Surrogate-model predictions

* Pd(111) on LiTaO3(11−20) (lithium niobate structure): estimated r²SCAN+rVV10 (remark: this method failed a lab check: a work of adhesion's change between two substrates) work of interfacial separation per unit area 1.16 J/m2
* Pnma ZrPtGe(100) on P21/c Pd7Se2(001): estimated r²SCAN+rVV10 interface separation energy 4.18 J/m2
* tetragonal Cr5B3(001) covered by tetragonal CoPt(001): estimated r²SCAN+rVV10 interface separation energy 6.05 J/m2
* Y(0001)/NbSi2(0001) (C40 type) interface: estimated r²SCAN+rVV10 (remark: this method has passed no lab check, and failed one on pairs that react) work of interfacial separation per unit area 3.21 J/m2